The following values are all machine-learning estimates of the named functional's results, rather than calculations or measurements. Some random noise has been added.

The estimated r2SCAN number for the interfacial segregation energy (energy at the preferred interface site, taking the semiconductor interior as zero) of a single Nb interstitial at the plane of contact between PtSi and Ge(110) (remark: an idealized interface) is -2.0 eV.
Note on a film of Ni(111) on Hf-ended orthorhombic perovskite-type SrHfO3(010) with 4.0 N atoms per square nanometre at the interface (remark: not checked against measurements): relaxed work of separation with estimated r2SCAN is 0.8 J/m².
When the Te_Si substitutional defect at the interface that Si(001) forms with AuCu (remark: an idealized interface) is treated with estimated r2SCAN, the best-site segregation energy is -1.9 eV.
Note that the estimated r2SCAN relaxed separation work (lower of the values for leaving the impurity on the film or on the substrate) for the Ag(001)/Fe2P-type Pd2Si(11-21) junction incorporating N at an areal density of 6.6 nm^-2 (remark: not checked against measurements) is 0.8 J/m².
We report the estimated r2SCAN dopant segregation energy (best interface site relative to the semiconductor interior, negative if the interface is preferred) for one Ni atom in an interstitial position at the interface of Si(111) with an overlayer of IrGe (remark: an idealized interface) as about -1.10 eV.
For reference, the estimated r2SCAN interfacial work of separation (both surfaces relaxed, impurity retained by the one that binds it more strongly) for an overlayer of Mo(110) on Co-ended CoSi(111) (FeSi structure) with 4.0e14 C atoms per square centimetre at the buried interface (remark: not checked against measurements) is 3.4 J/m2.
Property: complex binding energy (sum of the two neutral formation energies minus that of the neutral pair); system: a pair of adjacent defects in ZnS (F-43m) comprising the Cl_S substitutional defect and Bi on the Zn sublattice; estimated HSE06 value: 1.4 eV.
In the estimated HSE06 description of a vacant site bordered by four Sb in substitutional positions in Si with an interstitial Mo atom attached, the trap binding energy (last interstitial only, all species neutral, positive if trapped) is about 1.3 eV.
In estimated r2SCAN, the interfacial segregation energy associated with Te substituting for Si sitting between the YNi film and the Si(001) surface (remark: an idealized interface) is -1.9 eV.
Here the binding energy (energy released when two neutral defects form a neutral pair) for a pair of adjacent defects in cuprite Cu2O comprising a single Ru interstitial and an interstitial Cl atom is given by estimated HSE06 as about 2.5 eV.
Based on estimated r2SCAN, the relaxed film-substrate work of separation for RuAl(110)/bixbyite-type In2O3(110) with O at 1/3 monolayer coverage between film and substrate (remark: not checked against measurements) is estimated at about 1.50 J/m2.
The estimated HSE06 prediction for the binding energy (separated minus paired, all defects neutral) of the V_Hf defect in monoclinic HfO2 after capturing an extra B atom between lattice sites is 9.7 eV.
